Estimated by a model fitted to DFT

Formula & Functional & Remark & Work of separation W_sep [J/m^2] \\
\hline
Fm-3m Ag(110) on Pbam Ru5Si3(100) & ML-predicted r²SCAN+rVV10 & - & 2.6 \\
hexagonal HfB₂ (101̄1) on a cubic ScPtSb (110) substrate & ML-predicted r²SCAN+rVV10 & this method failed a lab check: work of separation & 2.5 \\
Fm-3m Au(110) on R-3c CaCO3(10-14) & ML-predicted r²SCAN+rVV10 & this method failed a lab check: work of separation & 0.6 \\
interface between CuZn (110) and SrO-terminated cubic perovskite-structured SrTiO₃ (001) & ML-predicted r²SCAN+rVV10 & this method failed a lab check: a work of adhesion's change between two substrates & 0.8 \\
hexagonal Pm (0001) on a cubic V₃Sn (111) substrate & ML-predicted r²SCAN+rVV10 & - & 3.2 \\
hexagonal V₂AlC (0001) on a hexagonal GaN (112̄0) substrate & ML-predicted r²SCAN+rVV10 & this method failed a lab check: work of separation & 3.5 \\
P4/mmm FePt(001) on R-3m HgIn(11-20) & ML-predicted r²SCAN+rVV10 & - & 2.7 \\
trigonal Co₂AlSi₂ (112̄0) on a tetragonal TaTe₄ (100) substrate & ML-predicted r²SCAN+rVV10 & - & 1 \\
Pm-3m ScPt(110) on R-3m Sr2NBr(0001) & ML-predicted r²SCAN+rVV10 & this method failed a lab check: work of separation & 0.5 \\
tetragonal Ir₃Si (101) on a cubic TmAu (110) substrate & ML-predicted r²SCAN+rVV10 & - & 3.9 \\
I41/a CaWO4(001) on Pbcn Rh2O3(100) & ML-predicted r²SCAN+rVV10 & - & 2 \\
interface between TiN (001) and β-NaFeO2-structured LiGaO₂ (010) & ML-predicted r²SCAN+rVV10 & this method failed a lab check: a work of adhesion's change between two substrates & 1.3 \\
R-3 MgTiO3(10-14) on Fm-3m ZrO2(110) & ML-predicted r²SCAN+rVV10 & - & 1.8 \\
trigonal Si₃N₄ (101̄0) on a perovskite YScO₃ (001) substrate & ML-predicted r²SCAN+rVV10 & - & 3.5 \\
hexagonal WC (101̄1) on a cubic PtAl (110) substrate & ML-predicted r²SCAN+rVV10 & - & 4.1 \\
cubic NiMnSb (100) on a cubic ZnGa₂O₄ (100) substrate & ML-predicted r²SCAN+rVV10 & this method failed a lab check: work of separation & 2.8 \\